Learned estimates of DFT results (not simulated directly):

ML-r²SCAN with HSE06 band edges run on CdGa4As4Se (space group R3m, no. 160), silicon on the arsenic site, optimal growth conditions for forming the defect (remark: further charges may be stable) finished: formation energy for EF in the middle of the band gap = 0.47 eV
an ML model of the study of a defect (r²SCAN, against HSE06's band edges) run on B4C (space group Cm, no. 8), molybdenum on the boron site (remark: further charges may be stable) finished: formation energy of the defect with the Fermi level at mid-gap, under growth conditions that favour it = 6.00 eV
ML-r²SCAN with HSE06 band edges run on Lu3Ga5O12 (space group Ia-3d, no. 230), oxygen vacancy, optimal growth conditions for forming the defect (remark: further charges may be stable) finished: formation energy for EF in the middle of the band gap = 0.80 eV
ML-r²SCAN+rVV10 with HSE06 band edges run on ordered Cd0.25Zn0.75Se (space group P-4m2, no. 115), aluminum on the zinc site, optimal growth conditions for forming the defect (remark: further charges may be stable) finished: formation energy for EF in the middle of the band gap = -0.31 eV
ML-r²SCAN with HSE06 band edges run on Mg3SeS2 (space group Immm, no. 71), phosphorus on the sulfur site, optimal growth conditions for forming the defect (remark: further charges may be stable) finished: formation energy for EF in the middle of the band gap = 0.53 eV
ML-r²SCAN with HSE06 band edges run on Mg3(BO3)2 (space group Pnnm, no. 58), silicon on the boron site, optimal growth conditions for forming the defect (remark: further charges may be stable) finished: formation energy for EF in the middle of the band gap = 1.66 eV
an ML model of the study of a defect (r²SCAN, against HSE06's band edges) run on KHf4Ta2N9 (space group P-1, no. 2), silicon on the nitrogen site (remark: further charges may be stable) finished: formation energy of the defect with the Fermi level at mid-gap, under growth conditions that favour it = 3.79 eV
an ML model of the study of a defect (r²SCAN+rVV10, against HSE06's band edges) run on InSe (space group P6_3/mmc, no. 194), interstitial hydrogen (remark: further charges may be stable) finished: formation energy of the defect with the Fermi level at mid-gap, under growth conditions that favour it = 1.68 eV
ML-r²SCAN with HSE06 band edges run on SrZrAs2 (space group I-42d), Fe on Zr's site, in the growth that favours it most (remark: further charges may be stable) finished: formation energy for EF in the middle of the band gap = 1.50 eV
an ML model of the study of a defect (r²SCAN, against HSE06's band edges) run on Sc2S3 (space group C222_1, no. 20), magnesium on the scandium site (remark: further charges may be stable) finished: formation energy of the defect with the Fermi level at mid-gap, under growth conditions that favour it = 0.40 eV
ML-r²SCAN+rVV10 with HSE06 band edges run on ScSiSe3 (space group R-3, no. 148), carbon on the selenium site, optimal growth conditions for forming the defect (remark: further charges may be stable) finished: formation energy for EF in the middle of the band gap = 3.85 eV
ML-r²SCAN with HSE06 band edges run on MgTi2O5 (space group Pnma, no. 62), oxygen vacancy, optimal growth conditions for forming the defect (remark: further charges may be stable) finished: formation energy for EF in the middle of the band gap = -1.10 eV
an ML model of the study of a defect (r²SCAN, against HSE06's band edges) run on ordered BeSnAs1.5P0.5 (space group C2, no. 5), cobalt on the tin site (remark: further charges may be stable) finished: formation energy of the defect with the Fermi level at mid-gap, under growth conditions that favour it = 1.92 eV
ML-r²SCAN with HSE06 band edges run on LiBeN (space group P2_1/c, no. 14), zinc on the lithium site, optimal growth conditions for forming the defect (remark: further charges may be stable) finished: formation energy for EF in the middle of the band gap = 0.85 eV
ML-r²SCAN+rVV10 with HSE06 band edges run on In4SnSe7 (space group Pmn2_1, no. 31), interstitial hydrogen, optimal growth conditions for forming the defect (remark: further charges may be stable) finished: formation energy for EF in the middle of the band gap = 1.15 eV
ML-r²SCAN+rVV10 with HSE06 band edges run on MnTl3Si6Sb2Se10S8 (space group P3, no. 143), germanium on the antimony site, optimal growth conditions for forming the defect (remark: further charges may be stable) finished: formation energy for EF in the middle of the band gap = 0.60 eV
ML-r²SCAN with HSE06 band edges run on GaNbO4 (space group I4_1/a, no. 88), gallium vacancy, optimal growth conditions for forming the defect (remark: further charges may be stable) finished: formation energy for EF in the middle of the band gap = 2.67 eV
ML-r²SCAN with HSE06 band edges run on Na2Cd3GeTe3Se3 (space group P1), N on Te's site, in the growth that favours it most (remark: further charges may be stable) finished: formation energy for EF in the middle of the band gap = 3.25 eV
ML-r²SCAN+rVV10 with HSE06 band edges run on Sr3Fe2As4 (space group C2/c), Mg on Fe's site, in the growth that favours it most (remark: further charges may be stable) finished: formation energy for EF in the middle of the band gap = 0.45 eV
ML-r²SCAN with HSE06 band edges run on Rb3In(IO3)6 (space group P-1), In on I's site, in the growth that favours it most (remark: further charges may be stable) finished: formation energy for EF in the middle of the band gap = 2.12 eV
an ML model of the study of a defect (r²SCAN, against HSE06's band edges) run on Hf3GeO8 (space group I-42m, no. 121), interstitial magnesium (remark: further charges may be stable) finished: formation energy of the defect with the Fermi level at mid-gap, under growth conditions that favour it = 3.81 eV
ML-r²SCAN+rVV10 with HSE06 band edges run on CaAlNpO6 (space group P-31c, no. 163), chromium on the aluminum site, optimal growth conditions for forming the defect (remark: further charges may be stable) finished: formation energy for EF in the middle of the band gap = 0.01 eV
ML-r²SCAN with HSE06 band edges run on SrTiN2 (space group P4/nmm, no. 129), interstitial lithium, optimal growth conditions for forming the defect (remark: further charges may be stable) finished: formation energy for EF in the middle of the band gap = 0.05 eV
ML-r²SCAN with HSE06 band edges run on COS (space group R3m, no. 160), sulfur-on-oxygen antisite defect, optimal growth conditions for forming the defect (remark: further charges may be stable) finished: formation energy for EF in the middle of the band gap = 0.34 eV
ML-r²SCAN+rVV10 with HSE06 band edges run on ordered Mg2Si0.75Ge0.25Se4 (space group Fm-3m, no. 225), selenium-on-magnesium antisite defect, optimal growth conditions for forming the defect (remark: further charges may be stable) finished: formation energy for EF in the middle of the band gap = 1.41 eV
ML-r²SCAN with HSE06 band edges run on RaV2O6 (space group P-31m, no. 162), radium self-interstitial, optimal growth conditions for forming the defect (remark: further charges may be stable) finished: formation energy for EF in the middle of the band gap = 2.30 eV
ML-r²SCAN+rVV10 with HSE06 band edges run on SnGeS3 (space group P2_1/c, no. 14), europium on the tin site, optimal growth conditions for forming the defect (remark: further charges may be stable) finished: formation energy for EF in the middle of the band gap = 0.31 eV
ML-r²SCAN+rVV10 with HSE06 band edges run on MgHg3Te4 (space group I-42m), Sb on Te's site, in the growth that favours it most (remark: further charges may be stable) finished: formation energy for EF in the middle of the band gap = 0.85 eV
ML-r²SCAN with HSE06 band edges run on ordered SiTe1.5Se0.5 (space group I-4, no. 82), bismuth on the silicon site, optimal growth conditions for forming the defect (remark: further charges may be stable) finished: formation energy for EF in the middle of the band gap = 1.32 eV
ML-r²SCAN+rVV10 with HSE06 band edges run on Ba2InSbTe5 (space group Cmc2_1, no. 36), oxygen on the antimony site, optimal growth conditions for forming the defect (remark: further charges may be stable) finished: formation energy for EF in the middle of the band gap = 1.77 eV
an ML model of the study of a defect (r²SCAN, against HSE06's band edges, with one trapped carrier's self-interaction removed) run on InLa3N4 (space group Cm), Ca on In's site (remark: further charges may be stable) finished: formation energy of the defect with the Fermi level at mid-gap, under growth conditions that favour it = 1.07 eV
ML-r²SCAN with HSE06 band edges run on stannite-type CuZn2InSe4, aluminum on the zinc site, optimal growth conditions for forming the defect (remark: further charges may be stable) finished: formation energy for EF in the middle of the band gap = 0.05 eV